Machine-learning estimates, not calculations

ML-estimated HSE06 run on 2H-MoS2 (P63/mmc), W on Mo's site next to interstitial F finished: complex binding energy (neutral pair from neutral constituents, energy cost of separating the pair) = -0.1 eV
ML-predicted HSE06 run on HfO2 (Pca21), Fe on Hf's site next to a vacancy of Hf finished: complex binding energy (Fermi level at the host's own trapped hole's level, energy cost of separating the pair) = 0.48 eV
ML-HSE06 run on m-zirconia, complex formed by a Zr vacancy and vanadium in an interstitial position finished: complex binding energy (V_Zr²⁻ + vanadium_i³⁺ → (V_Zr–vanadium_i)⁺, energy cost of separating the pair) = 4.34 eV
ML-HSE06 run on α-alumina (R-3c), Nb–Al complex (Nb_Al–Al_i) finished: complex binding energy (Nb_Al⁻ + Al_i⁺ → (Nb_Al–Al_i)⁰, energy cost of separating the pair) = 2.8 eV
ML-estimated HSE06 run on HfZrO4 (Pc), Ga on Hf's site next to Si on O's site, an ordered alloy finished: complex binding energy (Ga_Hf⁻ + Si_O⁰ → (Ga_Hf–Si_O)⁻, energy cost of separating the pair) = 1.42 eV
ML-estimated HSE06 run on wurtzite AlN (P63mc), As on N's site next to Zn on Al's site finished: complex binding energy (As_N³⁺ + Zn_Al⁰ → (As_N–Zn_Al)³⁺, energy cost of separating the pair) = 2.44 eV
estimated HSE06 run on diamond cubic silicon (Fd-3m), C–Fe complex (C_i–Fe_i) finished: complex binding energy (C_i⁰ + Fe_i⁰ → (C_i–Fe_i)⁰, energy cost of separating the pair) = 1.5 eV
estimated HSE06 run on beta-Si3N4 (P63/m), Ti on Si's site next to interstitial Na finished: complex binding energy (Ti_Si⁻ + Na_i⁰ → (Ti_Si–Na_i)⁻, energy cost of separating the pair) = 1.6 eV